# Output of a DFT surrogate for materials that may not exist

With ML-HSE06, we obtain for the LuPS<sub>4</sub> (101) surface [I4<sub>1</sub>/acd] (from the bulk band edges) an ionization energy of 6.77 eV.
With ML-r2SCAN+rVV10, we obtain for HfNbB<sub>2</sub> [Amm2] a ΔH<sub>f</sub> of -0.83 eV/atom.
Calculations on TaTiVGa<sub>3</sub>Pd<sub>3</sub> [R-3m] with ML-r2SCAN yield an elastic shear modulus of 51 GPa.
Calculations on the GaN(000-1)/TaMoN interface with ML-r2SCAN with HSE06 band edges (remark: this method failed a lab check) yield a Schottky barrier height for electrons of 0.97 eV.
Calculations on interstitial Sn in Hf2SnO5 [Cmcm] with ML-HSE06 (remark: further charges may be stable) yield a charge-state transition level (-1/0) referenced to the VBM of 2.60 eV.
Calculations on Sr5Li3Cu6Bi10 [P4/nmm] with ML-r2SCAN yield an electrical resistivity at 300 K of 27.1 μΩ cm.
With ML-r2SCAN, we obtain for the Ni<sub>5</sub>WN<sub>6</sub> (10-11) surface [P-62m] a surface energy per unit area of 1.12 J/m².
Calculations on C17H13BrO2Se [P-1] with ML-r2SCAN+rVV10 yield a conduction-band effective mass of 5.8 m_e.
Calculations on a P substitutional on Te (P<sub>Te</sub>) in chalcopyrite LiAlTe<sub>2</sub> with ML-r2SCAN+rVV10 with HSE06 band edges (remark: further charges may be stable) yield a charge-state transition level (-1/0) referenced to the VBM of 0.88 eV.
Calculations on V<sub>6</sub>PtAs [Pm-3] with ML-r2SCAN yield a mean linear CTE at 300 K of 8.2 ppm/°C.
Calculations on LiInSn<sub>2</sub>P<sub>4</sub> [I-4] with ML-r2SCAN yield a static dielectric constant of 12.2.
With ML-HSE06 on a learned potential's paths, we obtain for Cs vacancy (V<sub>Cs</sub>) diffusion in CsRbZrTe<sub>3</sub> [Pbcm] (ion charge: 3, path: the easiest) a migration energy barrier of 0.48 eV.
With ML-r2SCAN+U, we obtain for a pair of Sc_Ni and Ni_Sc antisite defects in Sc<sub>4</sub>Ni<sub>3</sub>O<sub>10</sub> [P-62m] (charge: 0) an antisite pair formation energy (nearby sites) of 0.81 eV.
With ML-r2SCAN+rVV10, we obtain for the CuAu(101)–TiSi-terminated Ti<sub>5</sub>Si<sub>3</sub>(10−11) interface (remark: this method failed a lab check) a work of separation of 2.99 J/m².
Calculations on Al0.0625Ga0.9375As0.6875P0.3125/Zn0.5Cd0.5S on Zn0.6875Cd0.3125S(001) with ML-HSE06 + spin-orbit coupling (remark: this method failed a lab check) yield a conduction band offset of Zn<sub>0.5</sub>Cd<sub>0.5</sub>S with respect to Al<sub>0.0625</sub>Ga<sub>0.9375</sub>As<sub>0.6875</sub>P<sub>0.3125</sub> of -0.54 eV.
With ML-r2SCAN, we obtain for Hf<sub>3</sub>NbMn<sub>4</sub> [Pmmm] a ΔH<sub>f</sub> of 0.00 eV/atom.
With ML-r2SCAN+rVV10, we obtain for melt-quenched amorphous Si<sub>0.96</sub>Ta<sub>0.04</sub>O<sub>1.074</sub>N<sub>0.631</sub> (remark: a learned potential made the glass) a formation energy E<sub>f</sub> of -2.16 eV/atom.
With ML-HSE06, we obtain for Si<sub>2</sub>VF<sub>8</sub> [Cm] an estimated bandgap energy of 4.11 eV.
With ML-r2SCAN+rVV10 with HSE06 band edges, we obtain for F-43m InAs(111)A on P42/mnm SnO2(101), fit 2 a valence band offset of InAs with respect to SnO<sub>2</sub> of 2.78 eV.
Calculations on Cu on Gd's site in GdCu3O3 [P2221] with ML-HSE06 (remark: further charges may be stable) yield a charge-state transition level (-1/0) referenced to the VBM of 0.28 eV.
Calculations on the junction between GaSb and InAs<sub>1−x</sub>Sb<sub>x</sub> (x = 0.25) on a (110) AlAs<sub>0.71</sub>Sb<sub>0.29</sub> substrate with ML-HSE06 + spin-orbit coupling (remark: this method failed a lab check) yield a valence band offset of GaSb with respect to InAs<sub>0.75</sub>Sb<sub>0.25</sub> of 0.34 eV.
Calculations on the tetragonal Ti<sub>5</sub>Se<sub>4</sub>(100)/monoclinic Al<sub>2</sub>O<sub>3</sub>(100) contact with ML-r2SCAN+rVV10 with HSE06 band edges (remark: this method failed a lab check) yield a Schottky barrier height for electrons of 2.27 eV.
With ML-r2SCAN, we obtain for CsAlAs<sub>2</sub> [P3<sub>1</sub>21] (temperature: 300) a Tr(κ<sub>L</sub>)/3 of the isotopically pure material at 300 K (BTE, r2SCAN functional) of 1.79 W/mK.
With ML-r2SCAN+rVV10, we obtain for melt-quenched amorphous Sn<sub>23</sub>Ge<sub>4</sub>Te<sub>73</sub> (at.%) (remark: a learned potential made the glass) a formation energy E<sub>f</sub> of 0.00 eV/atom.